# Values estimated by a neural network (not simulated directly)

formula  space group  functional  longitudinal wave velocity [km/s]
Tb2Rh2In  P4/mbm  ML-DFT (r2SCAN)  3.9
MgZrFe2Bi2  I-42d  ML-DFT (r2SCAN)  4.0
Sc7Ge2Cl10  C2/m  ML-DFT (r2SCAN)  4.2
Sr₄Zn₄GaCu₄Pt₄  No. 156  ML-DFT (r2SCAN)  3.5
Ca2Au4AgGa3  P-4m2  ML-DFT (r2SCAN)  3.2
MnRhBe₂  No. 225  ML-DFT (r2SCAN)  6.6
CoRuMgSi  No. 47  ML-DFT (r2SCAN)  6.7
BaCa2LaCo  P4/mmm  ML-DFT (r2SCAN)  3.5
Au₂Ga₃Sn  No. 160  ML-DFT (r2SCAN)  3.3
La₂Zr₄RhPt  No. 38  ML-DFT (r2SCAN)  3.9
RhAg₄  No. 62  ML-DFT (r2SCAN)  4.0
CaScAuZn  P4mm  ML-DFT (r2SCAN)  4.0
Ba₂GeSb₄Te₁₀  No. 135  ML-r²SCAN+rVV10  2.9
Zr3Ta4Mn5Ni18Ir3  P2/c  ML-DFT (r2SCAN)  5.3
Sn3Rh4Zn  R-3m  ML-DFT (r2SCAN)  4.5
Mg₂Ti₃In  No. 164  ML-DFT (r2SCAN)  5.5
C₁₄H₆BKP₂O₈  No. 88  ML-r²SCAN+rVV10  3.6
PrGa₂Co₈Cu₂Pt  No. 189  ML-DFT (r2SCAN)  4.9
BaSr₄BiP₇  No. 65  ML-r²SCAN+rVV10  4.6
Sc₂TiGeC  No. 123  ML-DFT (r2SCAN)  7.5
Hf₃Pt₅  No. 72  ML-DFT (r2SCAN)  4.0
Sr3Mg2Au4  C2/m  ML-DFT (r2SCAN)  3.0
ordered Sr₃Si₀.₅Sn₀.₅O₅  No. 215  ML-DFT (r2SCAN)  5.6
LaIr  No. 194  ML-DFT (r2SCAN)  3.6
MgNb4Bi5  P4/mmm  ML-DFT (r2SCAN)  3.2
ordered ScMg₀.₅Zn₀.₅Nb₂  No. 166  ML-DFT (r2SCAN)  5.0
Ti₂Nb₉CrGa₃Se₈S₁₆  No. 15  ML-DFT (r2SCAN)  4.8
Ti₅ZnAl₂  No. 65  ML-DFT (r2SCAN)  6.6
Si3In2O7  Cmc21  ML-r²SCAN+U  4.4
KPdGaO4  Imma  ML-DFT (r2SCAN)  5.8
TaVW₁₄  No. 65  ML-DFT (r2SCAN)  5.2
La₃AuIn₂  No. 123  ML-DFT (r2SCAN)  3.2